In0.5625Al0.4375As/Zn0.5Mg0.5Se0.4375Te0.5625 heterojunction (substrate: GaAs(001)) / ML-HSE06 + SOC (remark: this method failed a lab check) / conduction band discontinuity ΔE_c (positive if higher in Zn0.5Mg0.5Se0.4375Te0.5625) 0.39 eV
VP–Cd2SeTe(001) interface / ML-r²SCAN with HSE06 band edges (remark: this method failed a lab check) / n-type Schottky barrier 0.12 eV